Calculated results with some random noise added

With approximate HSE06, we obtain for F in place of one O atom paired with substitutional N on the O sublattice in α-Al2O3 a +1/0 transition level relative to the CBM (downward) of 5.47 eV.
Calculations on Au on Si's site next to Sb on Si's site in Si-I with approximate HSE06 yield an energy of the +1/0 transition below the conduction band bottom of 1.04 eV.